crystal; symmetry; method; F_vib including zero-point energy at 200 K [meV per atom]
Sr2NiScPO3; P4/nmm, no. 129; ML-DFT-r2SCAN; 33.1
LaBiO3; P21/m; ML-r²SCAN+rVV10; 30.1
Ba2Ag2Te3Pt2O18; C2/c, no. 15; ML-DFT-r2SCAN; 53.5
Sr8Te4Se3S; R-3m, no. 166; ML-r²SCAN+rVV10; -12.6
Sn4TiC5; I4/m, no. 87; ML-DFT-r2SCAN; 55.5
NaU3Fe7O20; P2_1, no. 4; ML-r²SCAN+U; 51.7
TiRh3Mo; Pm-3m; ML-DFT-r2SCAN; 8.5
Ca3AlIn2Si3P6O28; P-1; ML-DFT-r2SCAN; 84.1
MgCuSi4Se10; P4/ncc, no. 130; ML-DFT-r2SCAN; 10.4
CaGe3; I4/mmm, no. 139; ML-DFT-r2SCAN; -5.6
ScRuS; Fm-3m; ML-DFT-r2SCAN; 19.1
Li2In2Se3Te; C2, no. 5; ML-r²SCAN+rVV10; 2.8
KRuO2F2; P-4m2, no. 115; ML-r²SCAN+U; 39.7
BaCu2Bi2; I-42m; ML-r²SCAN+rVV10; -28.0
ScInAl2O6; P2_1/m, no. 11; ML-DFT-r2SCAN; 71.8
CaBe2P6; Cc, no. 9; ML-DFT-r2SCAN; 50.4
RbNaO; P4/nmm; ML-DFT-r2SCAN; 10.0
K2Rb2PuMnSe5; Cmc21; ML-r²SCAN+rVV10; -17.3
Mn3SiTc3SnO16; P2_1, no. 4; ML-r²SCAN+U; 64.1
Cu4GeSn; P4/mmm, no. 123; ML-DFT-r2SCAN; -5.3
Y5Li3C4; P4/mbm, no. 127; ML-DFT-r2SCAN; 41.3
Ca2Ti3Te8; P2_1, no. 4; ML-DFT-r2SCAN; -10.9
CsYbO2; P3m1, no. 156; ML-r²SCAN+rVV10; 20.2
Ir2FeGeO6; I4/mmm, no. 139; ML-r²SCAN+U; 60.4
Tl3Ni6Hg2As3O20; I-4m2, no. 119; ML-r²SCAN+U; 50.8
BaCaMgCuS4; P-42c, no. 112; ML-DFT-r2SCAN; 11.9
CuPtBiO6; F222; ML-DFT-r2SCAN; 52.3
Ra2CuUO6; P4/m, no. 83; ML-DFT-r2SCAN; 27.6
La2ScRh4Ga3; P-4m2; ML-DFT-r2SCAN; -4.9
BiIn2AlS6; P21/m; ML-r²SCAN+rVV10; 16.6
CuI2 (copper diiodide); C2/m, no. 12; ML-r²SCAN+rVV10; -27.5
B6C; R-3m, no. 166; ML-DFT-r2SCAN; 133.9